Neural-network predictions for real and hypothetical materials.

ML-HSE06 run on orthorhombic Ge₄As₉ (No. 29) finished: predicted band gap = 1.30 eV
ML-HSE06 run on orthorhombic Be₃GaPSe₃ (No. 31) finished: predicted band gap = 2.95 eV
ML-HSE06 run on orthorhombic Ba₂SiP₂N₆ (No. 20) finished: predicted band gap = 4.27 eV
ML-HSE06 with spin-orbit coupling run on orthorhombic GaTeBr (No. 58) finished: predicted band gap = 2.62 eV
ML-HSE06 run on rhombohedral BiNCl (No. 166) finished: predicted band gap = 1.20 eV
ML-HSE06 run on hexagonal Rb₂CuCl₄ (No. 173) finished: predicted band gap = 2.53 eV
ML-HSE06 run on Mg7AgSbRh2 (Amm2) finished: predicted band gap = 0.00 eV
ML-HSE06 run on triclinic Rb₉Ga₄Ag₉Bi₂ (No. 1) finished: predicted band gap = 1.03 eV